Neural-network predictions for possibly hypothetical materials (not simulated directly).

ordered Cd0.5Zn0.5SiAs1.5P0.5 (P1, no. 1) by ML-r2SCANh => static k value 11.9
CaAl2O4 (monocalcium aluminate) (P3m1, no. 156) by ML-r²SCAN => static k value 10.6
Ra2ZnMoN4 (Fmm2) by ML-r²SCAN => static k value 18.2
CdBe3O4 (I-42m) by ML-r²SCAN => static k value 9.2
Cs5S3 (I4/m, no. 87) by ML-HSEsol => static k value 9.4
CaSnTe2 (C2/c) by ML-r2SCAN and r2SCAN+rVV10 => static k value 60.6
C5H6BiI4N (Cc, no. 9) by ML-r2SCAN and r2SCAN+rVV10 => static k value 7.8
ordered Ba0.25Ca0.75FeP2O7 (Pc, no. 7) by ML-r2SCAN+U and HSE06 => static k value 8.8
Cu3NbS4 (copper niobium sulfide) (P-43m, no. 215) by ML-r2SCANh => static k value 6.12
Cs3NaCu2Si3S9 (P2_1/c, no. 14) by ML-HSEsol => static k value 6.9
K3Si2Ge2SbN4 (C2/c, no. 15) by ML-r²SCAN => static k value 9.8
C8H5Cl2NO (P2_1/c, no. 14) by ML-r²SCAN => static k value 4.16
MgCrSF5 (P1, no. 1) by ML-r2SCAN+U and HSE06 => static k value 4.99
ordered Ca3HfMg0.5Zn0.5Si3O12 (P-3m1, no. 164) by ML-r²SCAN => static k value 14.0
RbRaSr2GdO8 (P3m1) by ML-r²SCAN => static k value 14.7
BONH2 (Cc, no. 9) by ML-r2SCAN0 => static k value 5.19
AgF2 (silver(II) fluoride) (Cmce, no. 64) by ML-PBEsol+U => static k value 8.6
YIn(AsO4)2 (P4mm, no. 99) by ML-r2SCAN0 => static k value 10.2
Li2Mg3FeRuBrO7 (P4/nmm) by ML-r2SCAN+U+rVV10 and HSE06 => static k value 13.3
DyInO3 (Pnma) by ML-r2SCAN+U and HSE06 => static k value 25.9
BaSrMgSi2O7 (P2_1, no. 4) by ML-r²SCAN => static k value 8.5
Eu4Zn2S4I5 (P2_1/c, no. 14) by ML-r2SCAN+rVV10 and HSE06 => static k value 10.1
In4Sb3Ir3S6 (P-1, no. 2) by ML-r2SCANh => static k value 22.3
Y3Cu3P4 (I-43d) by ML-r²SCAN => static k value 26.3
PbSnW2O8 (R3m) by ML-r²SCAN => static k value 44.8
Ba8Ho3Pu3Te2O24 (P2_1/c, no. 14) by ML-r2SCAN and HSE06 => static k value 21.1
ZnBi2Te3Se (Pc) by ML-r2SCAN+rVV10 => static k value 48.2
TlYTe2 (R-3m, no. 166) by ML-r2SCAN and r2SCAN+rVV10 => static k value 19.7
K4PbSe2Cl14 (R3c, no. 161) by ML-r2SCAN and r2SCAN+rVV10 => static k value 8.0
NaInS2 (R-3m, no. 166) by ML-r²SCAN => static k value 13.7
La2Ce4O11 (P21/c) by ML-HSE => static k value 28.5
Cs2TiF6 (P-3) by ML-r²SCAN => static k value 7.1